# Surrogate-model predictions

[ML-HSE06 + spin-orbit coupling] interface of In0.3125Al0.6875As0.625P0.375 with Ge, pseudomorphic on Si0.25Ge0.65625Sn0.09375(110) (remark: this method failed a lab check): valence band offset of the first layer with respect to the second layer = -1.1 eV
[ML-HSE06 + spin-orbit coupling] interface of In0.625Ga0.375As0.75P0.25 with AlxGa1−xAs (x = 0.625), pseudomorphic on GaAs(001) (remark: this method failed a lab check): valence band offset of the first layer with respect to the second layer = 0.4 eV
[ML-HSE06 + spin-orbit coupling] interface of CdSe1−xTex (x = 0.9375) with Hg0.3125Zn0.4375Mg0.25Te, pseudomorphic on CdTe(001) (remark: this method failed a lab check): valence band offset of the first layer with respect to the second layer = -0.1 eV
[ML-HSE06 + spin-orbit coupling] interface of AlAs with InP, pseudomorphic on GaAs(001) (remark: this method failed a lab check): valence band offset of the first layer with respect to the second layer = -0.2 eV
[ML-HSE06 + spin-orbit coupling] In0.25Al0.75As0.375P0.625/In0.6875Ga0.3125P on GaAs(110) (remark: this method failed a lab check): valence band offset of the first layer with respect to the second layer = -0.3 eV
[ML-HSE06 + spin-orbit coupling] GaAs0.4375Sb0.5625/InAs on InAs0.625P0.375(001) (remark: this method failed a lab check): valence band offset of the first layer with respect to the second layer = 0.4 eV
[ML-HSE06 + spin-orbit coupling] interface of AlxGa1−xP (x = 0.8125) with GaP, pseudomorphic on AlP(001) (remark: this method failed a lab check): valence band offset of the first layer with respect to the second layer = -0.5 eV
[ML-HSE06 + spin-orbit coupling] interface of InxGa1−xSb (x = 0.1875) with In0.0625Al0.9375As0.5Sb0.5, pseudomorphic on GaSb(001) (remark: this method failed a lab check): valence band offset of the first layer with respect to the second layer = 0.7 eV
[ML-HSE06 + spin-orbit coupling] interface of In0.875Al0.125As0.875P0.125 with InxGa1−xSb (x = 0.0625), pseudomorphic on InAs0.625P0.375(001) (remark: this method failed a lab check): valence band offset of the first layer with respect to the second layer = -0.8 eV
[ML-HSE06 + spin-orbit coupling] interface of InAs1−xPx (x = 0.375) with GaAs1−xSbx (x = 0.3125), pseudomorphic on GaSb(001) (remark: this method failed a lab check): valence band offset of the first layer with respect to the second layer = -0.5 eV
[ML-HSE06 + spin-orbit coupling] interface of In0.1875Al0.8125As0.25Sb0.75 with CdxMg1−xSe (x = 0.4375), pseudomorphic on InP(110) (remark: this method failed a lab check): valence band offset of the first layer with respect to the second layer = 1.9 eV
[ML-HSE06 + spin-orbit coupling] interface of InAs1−xSbx (x = 0.0625) with InP, pseudomorphic on AlAs0.1875Sb0.8125(110) (remark: this method failed a lab check): valence band offset of the first layer with respect to the second layer = 0.4 eV
[ML-HSE06 + spin-orbit coupling] interface of InxGa1−xP (x = 0.25) with GaAs, pseudomorphic on In0.375Ga0.625P(001) (remark: this method failed a lab check): valence band offset of the first layer with respect to the second layer = -0.5 eV
[ML-HSE06 + spin-orbit coupling] interface of Hg0.1875Zn0.8125S0.125Te0.875 with CdS, pseudomorphic on Ge(110) (remark: this method failed a lab check): valence band offset of the first layer with respect to the second layer = 1.6 eV
[ML-HSE06 + spin-orbit coupling] interface of GaAs1−xSbx (x = 0.6875) with AlAs1−xSbx (x = 0.875), pseudomorphic on In0.3125Ga0.6875As(001) (remark: this method failed a lab check): valence band offset of the first layer with respect to the second layer = 0.3 eV
[ML-HSE06 + spin-orbit coupling] Al0.375Ga0.625As0.375Sb0.625/Al0.875Ga0.125Sb on InAs(001) (remark: this method failed a lab check): valence band offset of the first layer with respect to the second layer = 0.1 eV